These calculated values have been blurred a little, so none is exact.

According to approximate DFT-r2SCAN, the impurity segregation energy (interface minus bulk GaAs) for interstitial Cu at the AlAs/GaAs(001) interface (1.56 × 10¹⁴ atoms per square centimeter) equals about -0.14 eV.
System: Ge replacing Ga or In at the interface of In0.25Ga0.75As grown on GaAs(001) (0.78 × 10¹⁴ atoms per square centimeter); functional: approximate DFT-r2SCAN; impurity segregation energy (interface minus bulk GaAs): -0.03 eV.
In approximate DFT-r2SCAN, the impurity segregation energy (interface minus bulk Si0.5Ge0.5) associated with Te substituting for Ge or Si at the Si0.5Ge0.5/Si(001) heterointerface (1.69 × 10¹⁴ atoms per square centimeter) (remark: the alloy is an ordered stand-in) is about 0.00 eV.
Checked the approximate DFT-r2SCAN impurity segregation energy (interface minus bulk Si0.5Ge0.5) for Te substituting for Ge or Si at the Si0.5Ge0.5/Si(111) heterointerface (0.65 × 10¹⁴ atoms per square centimeter) (remark: the alloy is an ordered stand-in) and got about 0.01 eV.
Estimated segregation energy relative to bulk germanium for substitutional Pb on Ge or Si sites at the Ge/Si0.25Ge0.75(001) interface (0.79 × 10¹⁴ atoms per square centimeter) (remark: the alloy is an ordered stand-in) (approximate DFT-r2SCAN): about 0.0 eV.
The approximate DFT-r2SCAN number for the impurity segregation energy (interface minus bulk GaP) of the GaP/Si(001) interface containing Na interstitials (1.69 × 10¹⁴ atoms per square centimeter) is about -0.17 eV.
